## Al3BiO7Sr (Pmmm)
ML-r²SCAN results
vibrational free energy (1000 K): -195 meV/atom

## Zr3Ti2Sn4 (Cm)
ML-r²SCAN results
absorption of a small sphere in water (700 to 1350 nm): 5.25 μm²/μm³

## H3RbS (Pmc2_1)
ML-r2SCAN+rVV10 shifted to the HSE06 gap results
estimated onset above band gap: 0.135 eV

## AsHf2NO (Pnma)
ML-r2SCAN+rVV10 results
volume: 14.7 Å³ per atom